ML estimates (not simulated directly).

ordered Lu$_{2}$Al$_{0.25}$In$_{0.75}$Os in Amm2, #38
functional: ML-r2SCAN
plasma frequency: 2.91 eV

Ra$_{2}$TiS$_{4}$ in P2$_{1}$/m, #11, Ti$_{i}$ center, at the defect's most favorable μ limit
functional: ML-r²SCAN+rVV10 with HSE06 band edges
remark: further charges may be stable
formation energy for E$_{F}$ in the middle of the band gap: 1.81 eV

Ba$_{2}$Ir$_{3}$O$_{8}$ in R-3m, #166, (0001) surface
functional: ML-r2SCAN
E$_{vac}$ − E$_{F}$: 1.73 eV

B$_{18}$S$_{10}$O$_{5}$F$_{24}$ in P2$_{1}$, #4
functional: ML-r2SCAN
valence-band hole effective mass: 5.2 mₑ

RaDy3Mn3PoSb4 in I-43d
functional: ML-r²SCAN, quasi-harmonic to first order
mean linear thermal expansion coefficient at 300 K from r2SCAN: 14.4 ppm/°C

Ga$_{0.5}$In$_{0.5}$As/MgSe heterostructure on GaSb(001)
functional: ML-HSE06+SOC
remark: this method failed a lab check
conduction band lineup (MgSe measured from In$_{0.5}$Ga$_{0.5}$As): 1.22 eV

AgCdGaSe$_{3}$ in C222$_{1}$, #20
functional: ML-r²SCAN+rVV10
G: 15.9 GPa

Zr$_{2}$PdZn in P4/mmm, #123
functional: ML-r2SCAN
predicted band gap: 0.00 eV

Mg$_{2}$In$_{3}$ in R-3m, #166, (10-11) surface
functional: ML-r2SCAN
E$_{vac}$ − E$_{F}$: 3.91 eV

La$_{3}$BiO$_{6}$ in R-3, #148, (10-11) surface
functional: ML-r²SCAN+rVV10
ionization potential: 3.93 eV

amorphous hafnium titanium zirconium silicon oxide (Ti/(Hf+Ti+Zr+Si) = 0.18, Zr/(Hf+Ti+Zr+Si) = 0.17, Si/(Hf+Ti+Zr+Si) = 0.17)
functional: ML-r²SCAN+rVV10
remark: a learned potential made the glass
mass density ρ$_{m}$: 6.60 g/cm³

MnCo3B2 in Cmmm
functional: ML-r²SCAN+rVV10
predicted band gap: 0.00 eV

Ga$_{2}$Si$_{4}$O$_{11}$ in Ama2, #40, at T = 300 K
functional: ML-r²SCAN+rVV10
κ$_{lat}$ without phonon-isotope scattering: 4.2 W/m-K

LaAgNF in P6$_{3}$, #173
functional: ML-r2SCAN
predicted band gap: 1.66 eV

P6/mmm HfB2(0001) on Fm-3m CdF2(111)
functional: ML-r²SCAN+rVV10 with HSE06 band edges
remark: this method failed a lab check
electron injection barrier: 0.14 eV

TaCl$_{5}$ in C2/m, #12
functional: ML-r²SCAN+rVV10
m$_{e}$*: 3.1 mₑ

AgOsSe3 in Pnma, neutral Os vacancy, Os-rich
functional: ML-r2SCAN
E$_{form}$: 1.09 eV

a-BiTiPbO$_{x}$ (Bi:Ti:Pb = 46:39:15)
functional: ML-r²SCAN+rVV10
remark: a learned potential made the glass
Young's modulus E: 58 GPa

CaNi$_{2}$F$_{6}$ in C2/m, #12
functional: ML-r2SCAN
average LTC at 300 K excluding isotope scattering, from r2SCAN Boltzmann transport calculations: 5.7 W/m-K

Sr$_{2}$InPdTe$_{2}$ in P4mm, #99, (100) surface
functional: ML-r2SCAN
γ$_{surf}$: 0.48 J/m^2

Al$_{3}$Sc(111) bonded to MnP-structured NiGe(011)
functional: ML-r²SCAN+rVV10
remark: this method failed a lab check
interfacial work of separation: 2.26 J/m^2

ScCo$_{2}$Ir$_{2}$ in I4/mmm, #139
functional: ML-PBEsol
electron-phonon resistivity at 300 K: 32.9 μΩ-cm

VIr$_{3}$(110)/4H SiC(10-10) Schottky contact
functional: ML-r²SCAN+rVV10 with HSE06 band edges
remark: this method failed a lab check
electron injection barrier: 1.80 eV

Na₀.₈₅P₀.₁₃Al₀.₀₂O₀.₇₈ glass
functional: ML-r2SCAN
remark: a learned potential made the glass
low-frequency dielectric constant: 8.1

Ga$_{4}$Bi$_{8}$Mo$_{6}$O$_{19}$ in Imm2, #44, (100) surface
functional: ML-r²SCAN+rVV10
E$_{vac}$ − E$_{F}$: 4.02 eV

SiO in Pmna, #53, at T = 300 K
functional: ML-r²SCAN+U
κ$_{lat}$ without phonon-isotope scattering: 19.6 W/m-K

Cs$_{2}$SrSnO$_{4}$ in I-4, #82
functional: ML-r2SCAN
bulk modulus B$_{0}$: 40.3 GPa

BaLa$_{2}$PdPt$_{2}$ in Pnma, #62, (001) surface
functional: ML-r2SCAN
E$_{vac}$ − E$_{F}$: 2.30 eV

Ca$_{4}$B$_{2}$OAs$_{4}$ in Cmce, #64
functional: ML-HSE06
high-frequency dielectric constant ε$_{∞}$: 6.90

La$_{2}$BiH$_{3}$ in C2/m, #12
functional: ML-HSE06
predicted band gap: 0.84 eV

ZnMn$_{2}$TeO$_{6}$ in P-1, #2
functional: ML-r²SCAN+U+rVV10
bulk modulus B$_{0}$: 116 GPa

Ag3Sr on amorphous HfSiO4
functional: ML-r2SCAN
remark: a learned potential made the glass
ideal work of separation with unrelaxed surfaces: 1.58 J/m^2